Sr$_{7}$Hf$_{3}$Mg$_{2}$As$_{4}$P$_{24}$ [P$\bar{1}$]; ML-r2SCAN+rVV10; enthalpy of formation: -0.82 eV per atom
BaNbW [Imma]; ML-r²SCAN; enthalpy of formation: 0.26 eV per atom
MnRuGe$_{2}$ [Pbam]; ML-PBEsol; enthalpy of formation: -0.14 eV per atom
BaMgPt$_{2}$Al [I$\bar{4}$m2]; ML-r²SCAN; enthalpy of formation: -0.90 eV per atom